Rough figures, taken from calculations and perturbed at random

formula & symmetry & system & theory & migration barrier (along [0 0 1]) [eV] \\
\hline
Si3N4 & P63/m & Ag migration by the interstitial mechanism, β-phase, charge +1 & approximate r²SCAN & 0.18 \\